Machine-learning estimates for materials that may not exist (not first-principles results):

RbAuO2 (Pmmm); ML-r2SCAN; θD (from mean phonon frequency) 520 K